La3Se4/SiGe(110) interface by ML-r2SCAN with HSE06 band edges (remark: this method failed a lab check) -> electron barrier 0.57 eV
SrSi6N8(010) (Imm2) on Pd20Te7(11-20) (R-3) by ML-r2SCAN+rVV10 (remark: this method failed a lab check) -> work of separation 1.76 J/m²
orthorhombic La3Nb15AgPd4 (space group Pmmm, orthorhombic) by ML-r2SCAN -> predicted band gap 0.00 eV
orthorhombic IrGa2Zn6 (space group Immm, orthorhombic) by ML-r2SCAN -> bulk modulus 102 GPa
KInTe2(100) (I4/mcm) with a PbBi2S4(001) (Pnma) overlayer by ML-r2SCAN+rVV10 with HSE06 band edges -> valence offset (film less substrate) -0.28 eV
monoclinic Rb2MgNp2S6 (space group C2/m, monoclinic) by ML-r2SCAN+rVV10 -> mean electron effective mass 10.6 electron masses
triclinic C9H7FO2S (space group P-1, triclinic) by ML-r2SCAN+rVV10 -> mean electron effective mass 6.0 electron masses
rhombohedral GeTe2 (space group R-3m, rhombohedral) by ML-HSE06 -> predicted band gap 0.00 eV
hexagonal Ta3B2P (space group P63/mmc, hexagonal) by ML-r2SCAN -> shear modulus 171 GPa
PbTe(100) (Fm-3m) on ZnS(110) (F-43m) by ML-r2SCAN+rVV10 (remark: this method failed a lab check) -> work of separation 0.31 J/m²
CaNiSc4O8 (space group R3m) by ML-r2SCAN+U -> hole mass 9.3 m_e
triclinic NaNbO3 (space group P-1, triclinic), at 300 K by ML-r2SCAN -> isotopically pure lattice thermal conductivity 2.41 W/(m K)